formula  symmetry  method  predicted energy gap [eV]
Ba-Sc-Zr compound Ba5Sc2Zr  Pbam  ML-r2SCAN  0.00
C2Mg8N3  P-3m1  ML-r2SCAN  0.00
Li-Mo-Ru-In compound LiMoRuIn  F-43m  ML-r2SCAN+rVV10  0.00
AlFe6O28Si8W  P1  ML-r2SCAN  0.41